Machine-learning estimates, not calculations

{"compound": "alpha-aluminum(III) oxide", "space_group": "R-3c", "system": "(As_O + F_O) complex", "method": "ML-predicted hybrid DFT (HSE06)", "binding energy (positive if they attract) (Fermi level at the conduction band's bottom) [eV]": 0.9}
{"compound": "wurtzite gallium mononitride", "system": "(C_Ga + Ga_i) complex", "method": "ML-estimated hybrid DFT (HSE06)", "binding energy (positive if they attract) (C_Ga(+1) + Ga_i(+1) + e⁻ → C_Ga–Ga_i(+1)) [eV]": 3.98}
{"compound": "cubic gallium monophosphide", "system": "(Ta_Ga + H_i) complex", "method": "ML-predicted hybrid DFT (HSE06)", "binding energy (positive if they attract) (Fermi level at the valence band's top) [eV]": -0.64}
{"compound": "anatase (titanium(IV) oxide)", "system": "(Ca_Ti + Cr_i) complex", "method": "estimated hybrid DFT (HSE06)", "binding energy (positive if they attract) (Fermi level at mid-gap) [eV]": 0.9}
{"compound": "bixbyite diindium trioxide", "system": "(N_O + S_O) complex", "method": "estimated hybrid DFT (HSE06)", "binding energy (positive if they attract) (N_O(+1) + S_O(0) → N_O–S_O(+1)) [eV]": 1.64}
{"compound": "beta-gallium sesquioxide", "system": "(W_Ga + O_i) complex", "method": "ML-predicted hybrid DFT (HSE06)", "binding energy (positive if they attract) (W_Ga(0) + O_i(0) → W_Ga–O_i(0)) [eV]": 2.03}
{"compound": "beta-trisilicon tetranitride", "system": "(Hf_Si + V_N) complex", "method": "surrogate hybrid DFT (HSE06)", "binding energy (positive if they attract) (Fermi level at mid-gap) [eV]": 1.92}
{"compound": "rock-salt magnesium monoxide", "system": "(Zr_Mg + Li_i) complex", "method": "ML-estimated hybrid DFT (HSE06)", "binding energy (positive if they attract) (Zr_Mg(+2) + Li_i(+1) → Zr_Mg–Li_i(+3)) [eV]": -0.87}
{"compound": "zinc-blende aluminium arsenide", "space_group": "F-43m", "system": "(Sn_Al + Ta_Al) complex", "method": "ML-estimated hybrid DFT (HSE06)", "binding energy (positive if they attract) (between neutral defects) [eV]": 0.12}
{"compound": "cubic Sc2O3", "space_group": "Ia-3", "system": "C on O's site next to Zr on Sc's site", "method": "surrogate hybrid DFT (HSE06)", "binding energy (positive if they attract) (C_O(+6) + Zr_Sc(+1) → C_O–Zr_Sc(+7)) [eV]": -1.69}
{"compound": "wurtzite zinc monoxide", "system": "(Na_Zn + Si_O) complex", "method": "ML-predicted hybrid DFT (HSE06)", "binding energy (positive if they attract) (Fermi level at the conduction band's bottom) [eV]": -0.26}
{"compound": "o-hafnium(IV) oxide", "space_group": "Pca21", "system": "(As_O + V_Hf) complex", "method": "ML-hybrid DFT (HSE06)", "binding energy (positive if they attract) (As_O(+3) + v_Hf(-4) → As_O–v_Hf(-1)) [eV]": 5.04}
{"compound": "C-type yttrium sesquioxide", "system": "(B_Y + Ca_Y) complex", "method": "ML-hybrid DFT (HSE06)", "binding energy (positive if they attract) (between neutral defects) [eV]": 0.91}
{"compound": "monoclinic zirconium(IV) oxide", "space_group": "P21/c", "system": "(P_Zr + Fe_i) complex", "method": "surrogate hybrid DFT (HSE06)", "binding energy (positive if they attract) (P_Zr(-1) + Fe_i(0) → P_Zr–Fe_i(-1)) [eV]": 1.36}
{"compound": "cubic indium monophosphide", "space_group": "F-43m", "system": "(S_P + W_In) complex", "method": "surrogate hybrid DFT (HSE06)", "binding energy (positive if they attract) (S_P(+1) + W_In(0) → S_P–W_In(+1)) [eV]": 0.4}
{"compound": "4H-carborundum", "space_group": "P63mc", "system": "(Ag_Si + Ge_Si) complex", "method": "estimated hybrid DFT (HSE06)", "binding energy (positive if they attract) (between neutral defects) [eV]": -0.07}